Approximate values: calculated results with some random noise added.

In the approximate HSE06 + spin-orbit coupling description of In0.5625Al0.4375As0.75Sb0.25/GaSb on InAs(001), the ΔEv (In₀.₅₆₂₅Al₀.₄₃₇₅As₀.₇₅Sb₀.₂₅ relative to GaSb) is about -0.67 eV.
Checked the approximate r²SCAN energy of the highest-lying transition state in which the impurity atom moves for vanadium migration by the vacancy mechanism in Au (Fm-3m, fcc, on Au's site, paired with a vacancy of Au) and got 1.3 eV.
Here the energy of the lowest-lying structure found with net charge -1 and pair distance 3.73 Å, referenced to the closest pair for the P–Cd complex (P(N)–Cd(Ga)) in GaN (remark: Cd_Ga–P_N can rearrange into a lower defect) is given by approximate r²SCAN as about -0.36 eV.
Density functional theory with approximate r2SCAN+rVV10 with HSE06 band edges puts the ΔEv (GeSb₂Te₄ relative to HgI₂) for the R3̄m GeSb₂Te₄(0001)/P4₂/nmc HgI₂(001) heterojunction at about 1.3 eV.
For interstitial F at the Al₀.₂₅Ga₀.₇₅As/GaAs(001) interface (impurity sheet density 1.56×10¹⁴ cm⁻²), the relative energy of an interstitial in the bulk of Al₀.₂₅Ga₀.₇₅As (main interface site as zero) expected from approximate HSE06 is about 0.1 eV.
Approximate r²SCAN predicts the partitioning energy (bulk Al₀.₂₅Ga₀.₇₅As minus bulk GaAs) for oxygen substituted for arsenic at the interface of Al₀.₂₅Ga₀.₇₅As grown on GaAs(001) (impurity sheet density 1.56×10¹⁴ cm⁻²) to be -0.45 eV.
As for Mo migration by the vacancy mechanism in Nb (Im-3m, bcc, on Nb's site, paired with a vacancy of Nb), the E_bind of the vacancy-impurity complex (attractive if > 0) with approximate r²SCAN comes out at about 0.10 eV.
For the migration barrier for 3D diffusion for Mg diffusing interstitially in diamond-cubic C (+2 charge state), the approximate HSE06 value is about 2.10 eV.
In the case of Al with Ba in solid solution (450 K), the free energy of grain boundary segregation from approximate r²SCAN is -2.7 eV.
For Hf on La's site next to Y on La's site in hexagonal La2O3 (P-3m1), the acceptor level (0/−) above Ev at the approximate PBE0 level of theory is about 5.5 eV.
